| compound | symmetry | system | theory | remark | result |
|---|---|---|---|---|---|
| strontium selenide | No. 58 | Br-for-Se substitution | an ML model of the study of a defect (r²SCAN+rVV10, against HSE06's band edges, with one trapped carrier's self-interaction removed) | further charges may be stable | energy of formation of the defect with the Fermi energy at the gap centre, in the growth limit that favours it -1.11 eV |
| a-Te0.45W0.3Pb0.25Ox | - | - | ML-r²SCAN+rVV10 | a learned potential made the glass | density ρ 6.62 g/cm3 |
| KYTe2 | R-3m | (0001) surface, from the bulk band edges | ML-HSE06 | - | VBM depth below vacuum 2.14 eV |
| ML MoSi2N4 supported on Pb(100) | - | - | ML-r²SCAN+rVV10 with HSE06 band edges | this method failed a lab check | Schottky barrier Φn 0.20 eV |
| C5H16N2O11S2U | No. 2 | - | ML-r2SCAN | - | high-frequency relative permittivity 2.69 |
| ML ZrSe3 supported on Tl(0001) | - | - | ML-r²SCAN+rVV10 with HSE06 band edges | this method failed a lab check | Schottky barrier Φn 0.39 eV |
| Rb12NpSc2BiO8 | No. 111 | - | ML-r²SCAN+rVV10 | - | enthalpy of formation -1.84 eV/atom |
| tin aluminum arsenide SnAl4As3 | No. 215 | - | ML-r2SCAN | - | enthalpy of formation -0.34 eV/atom |
| potassium lead oxide K6Pb2O5 | No. 2 | Cr-for-Pb substitution | ML-r²SCAN with HSE06 band edges | further charges may be stable | (+/0) charge transition level above the VBM 1.94 eV |
| Na2Fe2(C2O4)(SO3)2·2H2O | No. 15 | - | ML-r²SCAN+U+rVV10 | - | hole eff. mass 9.1 mₑ |
| CaSb4Te7 | No. 164 | C-for-Sb substitution | an ML model of the study of a defect (r²SCAN+rVV10, against HSE06's band edges) | further charges may be stable | energy of formation of the defect with the Fermi energy at the gap centre, in the growth limit that favours it 2.62 eV |
| a-As0.61Ti0.26Si0.13 | - | - | ML-r²SCAN+rVV10 | a learned potential made the glass | formation energy E_f -0.40 eV/atom |